Estimates, from a fitted model

For each compound: ML-estimated thermal conductivity [W/mK]; ML-estimated atomic volume [Å³ per atom]; ML-estimated Debye temperature θ_D [K]
CeRe6As15 is 4.82, 17.69, 360
LiY0.08Lu0.92F4 is 4.13, 11.62, 360
GeMgO4Sr (Pnma) is 2.63, 13.94, 460
Cd6GeTi4Si6 is 16.6, 17.26, 380
BaGeOCu2 is 11.9, 17.83, 260
TeSeO5 is 3.32, 14.46, 280
NaGaSe2 is 1.62, 24.2, 210
MnAsSe3 is 3.41, 23.8, 190
Sm0.75Gd1.25Zr2O7 is 1.53, 13.50, 500
Rb3In2I6Cl3 is 0.370, 39.8, 110
AgTbS2 is 0.98, 22.3, 230
VMn2P12 is 8.9, 14.73, 670
ZnSc4Sn2S9 is 1.48, 21.5, 320
NiAs3 is 16.2, 17.59, 330
InAl0.9Sc0.1S3 (Cc) is 1.10, 23.2, 270
Cu3SnAs7 (P21/m) is 2.29, 20.5, 270
VOsSb is 10.7, 18.08, 280
monoclinic P0.06V0.94O2 (#12) is 2.87, 11.08, 550
cubic Cd0.97Ba0.03Se (#216) is 4.51, 28.1, 180
TmHfSb is 10.3, 24.1, 220
germanium carbide is 536, 11.92, 740
orthorhombic In2Ru (#70) is 4.37, 18.64, 310
CsEuGeS4 is 1.17, 27.7, 180
MgTiS3 is 1.89, 18.94, 390
TmCuSb2 is 22.1, 22.1, 210
Mg2GaClO3 is 4.81, 12.94, 500
CRu is 73, 9.85, 590
Sr2BiTaO6 (I4/m) is 1.45, 14.73, 330
Rb9La5Si2O16 is 0.92, 19.23, 290
Gd3In5O12 is 5.8, 13.73, 410
tetragonal SrFCaBiS3 (#129) is 1.04, 23.0, 260
Cs2Sr3Ag6Sn3S13 is 0.481, 25.6, 200